Properties predicted by machine learning for materials that may not exist (not simulated directly)

ML-r²SCAN+rVV10 run on amorphous Ge–Se–S (24 at.% Ge, 21 at.% Se and 55 at.% S) (remark: a learned potential made the glass) finished: energy of formation = -0.16 eV/atom
ML-r2SCAN run on Sc2MnS (space group No. 166) finished: predicted E_gap = 0.00 eV
ML-r²SCAN+rVV10 run on SrMoS4 (space group No. 12) finished: conduction-band effective mass = 1.53 m0
ML-r²SCAN+U and HSE06 run on Zn2FeIn3O8 (space group No. 166) finished: static dielectric constant = 11.8